# Values estimated by a neural network

Calculations on amorphous As–Te (20 at.% As and 80 at.% Te) with ML-r2SCAN+D3 (remark: a learned potential made the glass) yield a formation energy of 0.12 eV/atom.

Calculations on amorphous Ta₀.₄₈Y₀.₃Si₀.₂₂O₂.₀₉ with ML-DFT-r2SCAN (remark: a learned potential made the glass) yield a formation energy of -3.19 eV/atom.

Calculations on amorphous Ta₀.₆₄Si₀.₃Y₀.₀₆O₂.₂₉ with ML-DFT-r2SCAN (remark: a learned potential made the glass) yield a formation energy of -2.97 eV/atom.

Calculations on amorphous Ga₀.₀₈Ge₀.₁₅Sb₀.₁Se₀.₆₇ with ML-r2SCAN+D3 (remark: a learned potential made the glass) yield a formation energy of -0.24 eV/atom.

With ML-DFT-r2SCAN, we obtain for amorphous La₀.₅₄Si₀.₄₁Y₀.₀₅O₁.₇₁ (remark: a learned potential made the glass) a formation energy of -3.44 eV/atom.

With ML-DFT-r2SCAN, we obtain for amorphous Si₀.₆₂La₀.₃₈O₁.₈₁ (remark: a learned potential made the glass) a formation energy of -3.25 eV/atom.

Calculations on amorphous La₀.₅Si₀.₃₈Mg₀.₁₂O₁.₆₃ with ML-DFT-r2SCAN (remark: a learned potential made the glass) yield a formation energy of -3.39 eV/atom.

Calculations on amorphous Ge₀.₀₈Te₀.₀₈Se₀.₈₄ with ML-r2SCAN+D3 (remark: a learned potential made the glass) yield a formation energy of 0.03 eV/atom.

With ML-r2SCAN+D3, we obtain for amorphous Ge₀.₂₄Si₀.₁₅Sb₀.₁Se₀.₅₁ (remark: a learned potential made the glass) a formation energy of -0.18 eV/atom.

With ML-DFT-r2SCAN, we obtain for amorphous silicon lanthanum yttrium oxynitride (La/(Si+La+Y) = 0.23, Y/(Si+La+Y) = 0.1, N/(N+O) = 0.17) (remark: a learned potential made the glass) a formation energy of -2.86 eV/atom.

With ML-DFT-r2SCAN, we obtain for amorphous Al61Ta39 oxynitride with 6% N (remark: a learned potential made the glass) a formation energy of -2.91 eV/atom.

With ML-DFT-r2SCAN, we obtain for amorphous silicon aluminum lanthanum oxynitride (Al/(Si+Al+La) = 0.27, La/(Si+Al+La) = 0.15, N/(N+O) = 0.39) (remark: a learned potential made the glass) a formation energy of -2.32 eV/atom.

Calculations on amorphous As26Se58Te16 with ML-r2SCAN+D3 (remark: a learned potential made the glass) yield a formation energy of 0.02 eV/atom.

Calculations on amorphous La₀.₅₆Al₀.₃₂Si₀.₁₂O₁.₅₆ with ML-DFT-r2SCAN (remark: a learned potential made the glass) yield a formation energy of -3.44 eV/atom.

With ML-DFT-r2SCAN, we obtain for amorphous silicon lanthanum oxynitride (La/(Si+La) = 0.13, N/(N+O) = 0.36) (remark: a learned potential made the glass) a formation energy of -2.27 eV/atom.

With ML-DFT-r2SCAN, we obtain for amorphous Se71Mg29 oxynitride with 32% N (remark: a learned potential made the glass) a formation energy of -1.42 eV/atom.

Calculations on amorphous Si₀.₅₈Nb₀.₄₂O₂.₂₁ with ML-DFT-r2SCAN (remark: a learned potential made the glass) yield a formation energy of -2.82 eV/atom.

Calculations on amorphous Ge₀.₁₂As₀.₄₅Te₀.₂₂S₀.₂₁ with ML-r2SCAN+D3 (remark: a learned potential made the glass) yield a formation energy of 0.03 eV/atom.

Calculations on amorphous Si₀.₇₄Al₀.₂₆O₁.₈₇ with ML-DFT-r2SCAN (remark: a learned potential made the glass) yield a formation energy of -2.94 eV/atom.

With ML-DFT-r2SCAN, we obtain for amorphous Si₀.₇₅Mg₀.₂₅O₁.₇₅ (remark: a learned potential made the glass) a formation energy of -2.91 eV/atom.

With ML-DFT-r2SCAN, we obtain for amorphous Al₀.₅₁Si₀.₂₉Y₀.₂O₁.₆₅ (remark: a learned potential made the glass) a formation energy of -3.21 eV/atom.

With ML-DFT-r2SCAN, we obtain for amorphous Si₀.₄₃Y₀.₂₉La₀.₂₈O₁.₇₁ (remark: a learned potential made the glass) a formation energy of -3.44 eV/atom.

Calculations on amorphous Al51Sc42Sb7 oxide with ML-DFT-r2SCAN (remark: a learned potential made the glass) yield a formation energy of -3.22 eV/atom.

With ML-r2SCAN+D3, we obtain for amorphous Se10Si10Te80 (remark: a learned potential made the glass) a formation energy of 0.06 eV/atom.